Neural-network predictions for possibly hypothetical materials:

We ran ML-r²SCAN+rVV10 on P-4m2 Ga2AsP(001) [zincblende (100)] on P42/nmc Zn3P2(001) (remark: this method failed a lab check) and found that its work of separation is 1.38 J/m². We ran ML-HSE06 + SOC on GaAs0.875P0.125/AlAs0.9375Sb0.0625 on GaAs(001) (remark: this method failed a lab check) and found that its hole barrier from the first layer into the second is 0.38 eV. When arsenic dioxide (AsO2) in Pna21 is calculated with ML-r²SCAN+rVV10, the hole mass is 2.58 m_e. When crystalline PtC on Al2O3 is calculated with ML-r2SCAN (remark: a learned potential made the glass; this method failed a lab check), the effective work function is 4.82 eV. When the MgF2 (101) (P42/mnm)/GaAs (110) (F-43m) heterojunction is calculated with ML-r²SCAN+rVV10 with HSE06 band edges, the valence offset (film less substrate) is -6.02 eV. We ran ML-r2SCAN on paired Ga-on-Ge and Ge-on-Ga antisites in langasite-type lanthanum gallium germanate (charge: 0) and found that its energy to exchange two nearby atoms is 0.63 eV. When OSc2TiZr in P4/mmm is calculated with ML-r2SCAN, the bulk modulus is 107 GPa. We ran an ML model of a learned potential on S-As-Ga-Se glass (29 at.% As, 19 at.% Ga and 14 at.% Se, balance S) and found that its density is 3.74 g/cm³.